Surrogate-model predictions

Within ML-predicted r2SCAN+rVV10, a film of hexagonal Pd2Ge(10-10) on orthorhombic scandium monosilicide (010) is found to have a work of separation of 2.88 J/m².
a film of hexagonal Ti3Se4(10-10) on cubic gallium antimonide (110) was studied in ML-predicted r2SCAN+rVV10 (remark: this method failed a lab check: work of separation), where its work of separation equals 0.86 J/m².
Within ML-predicted r2SCAN+rVV10, a film of cubic lead(100) on orthorhombic sodium pentasulfide (011) (remark: this method failed a lab check: work of separation) is found to have a work of separation of 0.35 J/m².
Within ML-predicted r2SCAN+rVV10, a film of cubic barium oxide (100) on cubic potassium zinc fluoride (110) is found to have a work of separation of 0.44 J/m².
a film of rhombohedral nickel carbide (10-14) on cubic HoHg(111) was studied in ML-predicted r2SCAN+rVV10, where its work of separation equals 3.44 J/m².
Within ML-predicted r2SCAN+rVV10, the interface between lanthanum(111) and boron nitride (110) (zinc blende structure) (remark: this method failed its lab check) is found to have a work of separation of 1.77 J/m².
Within ML-predicted r2SCAN+rVV10, a film of tetragonal zinc gallium selenide (001) on orthorhombic strontium hafnate (101) is found to have a work of separation of 1.35 J/m².
a film of orthorhombic CaTi2O4(010) on cubic YbHg(110) was studied in ML-predicted r2SCAN+rVV10, where its work of separation equals 1.93 J/m².
P63/mmc Hf(0001) on Pbam PbZrO3(001) was studied in ML-predicted r2SCAN+rVV10 (remark: this method failed a lab check: work of separation), where its work of separation equals 2.24 J/m².
Fm-3m Cu(100) on R-3c TeO3(01-12) was studied in ML-predicted r2SCAN+rVV10 (remark: this method failed a lab check: work of separation), where its work of separation equals 3.35 J/m².
a film of tetragonal indium(101) on orthorhombic Ag3Sn(021) was studied in ML-predicted r2SCAN+rVV10, where its work of separation equals 1.27 J/m².
Within ML-predicted r2SCAN+rVV10, a film of cubic SiC2N4(110) on rhombohedral CuRhO2(10-14) is found to have a work of separation of 0.81 J/m².